Learned estimates of DFT results for possibly hypothetical materials (not first-principles results).

When Ag4Co2Cu2Sr4Zn3 in No. 99 is calculated with ML-r2SCAN+rVV10, the R(450 nm) is 57.3 %.